A fitted model's guesses for known or invented materials:

compound & symmetry & method & states at Fermi level [per eV per atom] \\
\hline
Ti$_{10}$In$_{3}$Sb$_{3}$ & P-62m, no. 189 & ML-r2SCAN & 0.62 \\
ZrAgPd$_{6}$ & C2/m, no. 12 & ML-r2SCAN & 0.444 \\
Zn$_{3}$Ru$_{4}$Ge & R-3m, no. 166 & ML-r2SCAN & 0.82 \\
ErNbPdRh & P4mm, no. 99 & ML-r2SCAN & 0.77 \\